Values estimated by a neural network for materials that may not exist (not simulated directly):

Within ML-r²SCAN, Ga3Co2Ni4Ge3 [R-3m] is found to have an E_f of -0.2 eV atom⁻¹.

Within ML-r2SCAN+rVV10, Tl2Np2S5 [Cmce] is found to have an E_f of -1.4 eV atom⁻¹.